Task: estimate the ML-r2SCAN+rVV10 result for the (331) surface of Sn (Fm-3m).
Answer: vacuum work function 4.22 eV

Q: What does ML-r²SCAN give for a (110)-oriented TmMn2Ge2 surface (I4/mmm)?
A: The vacuum work function is 3.85 eV.

Task: estimate the ML-r²SCAN result for the (21-31) surface of Zr2ScRe3 (R-3m).
Answer: vacuum work function 3.33 eV

Task: estimate the ML-r²SCAN result for a (001)-oriented BaAgSn surface (Imm2).
Answer: vacuum work function 2.00 eV

Q: What does ML-r²SCAN give for a (110)-oriented Ba3Pd4P4 surface (C2/m)?
A: The vacuum work function is 2.72 eV.

Q: What does ML-r²SCAN give for a (10-14)-oriented AlFe2Si3Ni5 surface (R3m)?
A: The vacuum work function is 4.58 eV.

Q: What does ML-r²SCAN give for a (011)-oriented V3NiSbP4 surface (Imma)?
A: The vacuum work function is 4.87 eV.

Task: estimate the ML-r²SCAN result for a (101)-oriented CaY3Mg6 surface (P2_1/m).
Answer: vacuum work function 3.26 eV

Q: What does ML-r²SCAN give for a (011)-oriented HoFeGe2 surface (Cmcm)?
A: The vacuum work function is 3.79 eV.

Task: estimate the ML-r²SCAN result for the (001) surface of Pt2TiGa (Pmmn).
Answer: vacuum work function 4.66 eV

Q: What does ML-r²SCAN give for a (114)-oriented Ba2Ga3P2O2 surface (I4/mmm)?
A: The vacuum work function is 3.09 eV.

Task: estimate the ML-r²SCAN result for a (001)-oriented Zr2Al2Co2B3S2 surface (Cm).
Answer: vacuum work function 5.15 eV